Approximate values from a learned model for possibly hypothetical materials:

We ran ML-r2SCAN with HSE06's shift on amorphous Si0.84B0.16O1.75N0.11 (remark: a learned potential made the glass; this method failed a lab check) and found that its estimated Tauc gap energy ET is 7.07 eV.

When a film of Ni(001) on TiO2-terminated cubic perovskite-type SrTiO3(001) is calculated with ML-r2SCAN+rVV10 with HSE06 band edges, the n-type Schottky barrier height is 0.38 eV.

We ran ML-DFT-r2SCAN on hexagonal Mg2Rh3P [P63/mmc, no. 194] and found that its estimated bandgap is 0.00 eV.

We ran an ML model of a dielectric-dependent hybrid + SOC on β-(Al0.125Ga0.875)2O3/β-Al1.25In0.25Ga0.5O3 grown on β-Al0.5In0.25Ga1.25O3(010) (remark: this method failed a lab check) and found that its electron barrier from β-Al0.25Ga1.75O3 into β-Al1.25In0.25Ga0.5O3 is 0.50 eV.